{"compound": "CaLa4Mg", "space_group": "P4/mmm, No. 123", "method": "ML-DFT (r2SCAN)", "intraband plasma frequency [eV]": 2.55}
{"compound": "Ir4La3Sn4", "space_group": "Immm, No. 71", "method": "ML-DFT (r2SCAN)", "intraband plasma frequency [eV]": 2.91}